Dy2O2Te(103) with a LuIr2(100) overlayer | ML-r2SCAN+rVV10 with HSE06 band edges (remark: this method failed a lab check; 4f levels left out) | Schottky barrier to the conduction band 0.61 eV
monoclinic Y2Ge2O7(010) with an Ir(100) overlayer, fit 2 | ML-r2SCAN+rVV10 with HSE06 band edges (remark: this method failed a lab check) | Schottky barrier to the conduction band 2.22 eV
As2Se3(010) with a Ti3O(0001) overlayer | ML-r2SCAN+rVV10 with HSE06 band edges (remark: this method failed a lab check) | Schottky barrier to the conduction band 1.25 eV
SrIn2P2(0001) with a Hf2Si(211) overlayer | ML-r2SCAN+rVV10 with HSE06 band edges (remark: this method failed a lab check) | Schottky barrier to the conduction band 0.85 eV
Bi2TeO6(010) with a Sb(01-15) overlayer | ML-r2SCAN+rVV10 with HSE06 band edges (remark: this method failed a lab check) | Schottky barrier to the conduction band 0.35 eV
Na3AgO2(110) with a Pt(100) overlayer | ML-r2SCAN+rVV10 with HSE06 band edges (remark: this method failed a lab check) | Schottky barrier to the conduction band 1.35 eV
Ca4Al6O13(100) with a TaIr3(111) overlayer | ML-r2SCAN+rVV10 with HSE06 band edges (remark: this method failed a lab check) | Schottky barrier to the conduction band 2.13 eV
InS(100) with an YSe(100) overlayer | ML-r2SCAN+rVV10 with HSE06 band edges (remark: this method failed a lab check) | Schottky barrier to the conduction band 0.06 eV
Cu2MgSiSe4(110) with a NiSi(011) overlayer | ML-r2SCAN+rVV10 with HSE06 band edges (remark: this method failed a lab check) | Schottky barrier to the conduction band 1.04 eV
WSe2(0001) with a WP2(010) overlayer | ML-r2SCAN+rVV10 with HSE06 band edges (remark: this method failed a lab check) | Schottky barrier to the conduction band 1.04 eV
Pm-3m ZrRu(110) on Pnma CuSbS2(001) | ML-r2SCAN+rVV10 with HSE06 band edges (remark: this method failed a lab check) | Schottky barrier to the conduction band 0.61 eV
K3OI(100) with a ScB2(10-11) overlayer | ML-r2SCAN+rVV10 with HSE06 band edges (remark: this method failed a lab check) | Schottky barrier to the conduction band -0.12 eV
NaNO3(0001) with a hexagonal La(0001) overlayer | ML-r2SCAN+rVV10 with HSE06 band edges (remark: this method failed a lab check) | Schottky barrier to the conduction band 0.72 eV
Pnnm Pd2B(101) on P-3m1 La2O3(0001) | ML-r2SCAN+rVV10 with HSE06 band edges (remark: this method failed a lab check) | Schottky barrier to the conduction band 2.59 eV
CaF2(111) with a Zr(0001) overlayer | ML-r2SCAN+rVV10 with HSE06 band edges (remark: this method failed a lab check) | Schottky barrier to the conduction band 2.27 eV
AlO2H(100) with a Ti(0001) overlayer | ML-r2SCAN+rVV10 with HSE06 band edges (remark: this method failed a lab check) | Schottky barrier to the conduction band 2.54 eV
NaInSe2(10-14) with a CoAl(110) overlayer | ML-r2SCAN+rVV10 with HSE06 band edges (remark: this method failed a lab check) | Schottky barrier to the conduction band -0.08 eV
NaTmS2(0001) with a HfSiS(001) overlayer | ML-r2SCAN+rVV10 with HSE06 band edges (remark: this method failed a lab check; 4f levels left out) | Schottky barrier to the conduction band 3.04 eV
Sb2Se3(100) with a TiSi(210) overlayer | ML-r2SCAN+rVV10 with HSE06 band edges (remark: this method failed a lab check) | Schottky barrier to the conduction band 0.33 eV
IrP3(110) with a PrHg(110) overlayer | ML-r2SCAN+rVV10 with HSE06 band edges (remark: this method failed a lab check; 4f levels left out) | Schottky barrier to the conduction band 1.02 eV
Ba3TiS5(001) with a hexagonal Co(0001) overlayer | ML-r2SCAN+rVV10 with HSE06 band edges (remark: this method failed a lab check) | Schottky barrier to the conduction band 0.60 eV
K2PtS2(001) with a Cu(110) overlayer | ML-r2SCAN+rVV10 with HSE06 band edges (remark: this method failed a lab check) | Schottky barrier to the conduction band 0.91 eV
I4/mmm WSi2(110) on R-3m Ba3As2O8(01-12) | ML-r2SCAN+rVV10 with HSE06 band edges (remark: this method failed a lab check) | Schottky barrier to the conduction band 1.80 eV
cubic ZrO2(111) with a Pt3Te4(0001) overlayer | ML-r2SCAN+rVV10 with HSE06 band edges (remark: this method failed a lab check) | Schottky barrier to the conduction band 1.98 eV